# Machine-learning estimates for materials that may not exist (not calculations)

- amorphous Si0.72Al0.28O1.376N0.323: ML-r2SCAN meta-GGA (remark: a learned potential made the glass) static dielectric constant 5.67
- CdZn7Se8 in No. 216, Li at the Zn position, growth conditions most conducive to defect formation: ML-r²SCAN with HSE06 band edges (remark: further charges may be stable) midgap formation energy -0.03 eV
- Os3P3Te2Se in P21/c, (001) surface, from the bulk band edges: ML-HSE06 hybrid DFT valence band maximum below the vacuum level 5.22 eV
- Hf2Mg7AlAg3 in Pmn21: ML-r2SCAN meta-GGA formation energy -0.06 eV per atom
- K3BaY3PaF18 in No. 8: ML-r2SCAN meta-GGA effective mass of electrons 11.9 m0
- Hf6Cu16Al7 in No. 225: ML-r2SCAN meta-GGA predicted band-gap energy 0.00 eV
- amorphous 53SnO2–36ZrO2–11ZnO (mol%): ML-r²SCAN with HSE06's shift (remark: a learned potential made the glass; this method failed a lab check) predicted Tauc gap 3.45 eV
- La2AlSe5 in P21/c: ML-r²SCAN+rVV10 effective mass of electrons 1.38 m0
- Cu3Au(111) on OsB2(210) (ruthenium diboride structure): ML-r²SCAN+rVV10 (remark: this method failed a lab check) ideal work of separation (W_sep) 2.87 J m⁻²
- Pd5In3 on ZnO(000-1): ML-r²SCAN with HSE06 band edges (remark: this method failed a lab check) Ec − EF at the interface 0.44 eV
- Ge1−xSnx (x = 0.0625)/InxAl1−xAs (x = 0.1875) heterostructure, strained to GaAs (001): ML-HSE06 + SOC (remark: this method failed a lab check) CBM of the second layer relative to the first layer 0.15 eV
- IrAs2 in No. 14, Ni interstitial: an ML model of the study of a defect (r²SCAN, against HSE06's band edges) (remark: further charges may be stable) defect formation energy at mid-gap under the most favorable growth conditions 2.23 eV